README: all listed values are machine-learned estimates of what the stated method would give and should not be cited as calculations or measurements. Some random noise has been added.

As for V5Si3 on Ge(001) with interstitial Al at the interface (remark: an idealized interface), the interfacial segregation energy with ML-estimated r2SCAN comes out at about -2.63 eV.
The ML-estimated r2SCAN result for the dopant segregation energy (best interface site relative to the semiconductor interior, negative if the interface is preferred) of an interface between Ni3Si and Ge(110) containing one Si atom in place of a host Ge atom (remark: an idealized interface) is about -0.34 eV.
The ML-estimated r2SCAN result for the solute segregation energy (energy with the dopant at its preferred interface site less that with it in the semiconductor) of substitutional Al on the Si site at the boundary between SiGe(110) and a film of Pb (remark: an idealized interface) is -0.2 eV.
Going by ML-estimated HSE06, the pair stabilization energy (energy saved by combining two neutral defects into a neutral complex) for a single F atom replacing O directly beside substitutional Sn on the Al site in α-Al2O3 should be about 0.1 eV.
The neutral binding energy (referenced to the two isolated neutral defects, positive if pairing is favoured) that ML-estimated HSE06 assigns to the Hf interstitial as a nearest neighbour of one Ti atom in an interstitial position in CdTe (F-43m) is 1.4 eV.
